These calculated values have been blurred a little, so none is exact

{"compound": "CaF2", "space_group": "Fm-3m", "system": "Sn migration by the interstitial mechanism, fluorite-type, charge 0", "method": "approximate r2SCAN", "remark": "r2SCAN's barrier changed by -0.34 eV from the smaller supercell to the larger, so it may not be converged in the cell's size", "migration barrier (in all three dimensions) [eV]": 1.53}
{"compound": "polar orthorhombic hafnium oxide", "system": "interstitial vanadium diffusion, charge state +5", "method": "approximate r2SCAN", "migration barrier (along [0 0 1]) [eV]": 2.66}
{"compound": "ZrSiO4", "space_group": "I41/amd", "system": "Cu migration by the interstitial mechanism, zircon-type, charge +1", "method": "approximate r2SCAN", "migration barrier (along [0 0 1]) [eV]": 0.09}